The following values are all machine-learning estimates of the named functional's results, rather than calculations or measurements. Some random noise has been added.

ML-HSE06 hybrid DFT | a C–C defect pair (C_O–C_O) in theta-Al2O3 | binding energy (positive if they attract) (between neutral defects) | 1.77 eV
The binding energy (positive if they attract) (between neutral defects) obtained with ML-HSE06 hybrid DFT for Na on Si's site next to interstitial H in HfSiO4 (I41/amd) is about 6.35 eV.
Turning to Hf on Ce's site next to Se on O's site in ceria (CeO2) (Fm-3m), the ML-HSE06 hybrid DFT E_bind (neutral pair from neutral constituents, positive if bound) amounts to 0.6 eV.
Entry for a Se atom occupying an As lattice site adjacent to Cu in an interstitial position in zincblende aluminum arsenide: ML-HSE06 hybrid DFT binding energy (positive if they attract) (between neutral defects) = 0.25 eV.
In this work, the binding energy (neutral defects, positive = bound) for Ag on Si's site next to interstitial F in diamond cubic Si (Fd-3m) at the ML-HSE06 hybrid DFT level is 1.3 eV.
For an Y(Ge)-Ag(Si) pair in zinc-blende Si₀.₅Ge₀.₅ (modeled as an ordered alloy), the ML-HSE06 hybrid DFT pairing energy (neutral defects, positive = bound) is 1.8 eV.
Turning to an extra vanadium atom between lattice sites located at the Si (100)/PtZn (relaxed from COD 1522602) boundary (remark: an idealized interface), the ML-r2SCAN meta-GGA segregation energy (final minus initial energy as the dopant leaves the semiconductor interior for the best interface site) amounts to -1.2 eV.
We consider Pt2Si on Si (110) with substitutional In at the interface (remark: an idealized interface), for which the ML-r2SCAN meta-GGA bulk-to-interface segregation energy is -1.7 eV.
The ML-r2SCAN meta-GGA value of the interfacial segregation energy (energy at the preferred interface site, taking the semiconductor interior as zero) for the O_i defect at the interface of Si (111) with an overlayer of YGa (remark: an idealized interface) is -1.73 eV.
In the case of Yb on Si (111) with substitutional P at the interface (remark: an idealized interface), the bulk-to-interface transfer energy (dopant energy at the best interface site minus that in the semiconductor) from ML-r2SCAN meta-GGA is -1.03 eV.
The entry for Mo on Si's site next to Zn on Si's site in diamond cubic Si (Fd-3m) records the ML-HSE06 hybrid DFT binding energy for neutral defects (isolated defects minus complex) as about 0.2 eV.
ML-HSE06 hybrid DFT | a vacancy decorated with two Zn and two Be on adjacent substitutional sites in α-Ge | total neutral-cluster binding energy | 2.83 eV
Here the best-site segregation energy (interface minus semiconductor interior) for the Be_Si substitutional defect at the interface between PtGe2 and Si (100) (remark: an idealized interface) is given by ML-r2SCAN meta-GGA as -1.7 eV.
Density functional theory with ML-HSE06 hybrid DFT puts the Eb for neutral defects (energy cost of separating the pair) for Cu on Si's site next to H on Ge's site in zinc-blende SiGe (F-43m, an ordered alloy) at 1.10 eV.
